crystal	functional	remark	Young's modulus [GPa]
amorphous Sb20Ge7S68Se5	ML-r2SCAN+rVV10	a learned potential made the glass	16
amorphous Si54Ge17Fe16Ta13 oxide	ML-r2SCAN+rVV10	a learned potential made the glass	62
a-Ge$_{0.69}$Nb$_{0.21}$Bi$_{0.1}$O$_{2.05}$	ML-r2SCAN+rVV10	a learned potential made the glass	48
amorphous In6Ag6Se63Te25	ML-r2SCAN+rVV10	a learned potential made the glass	20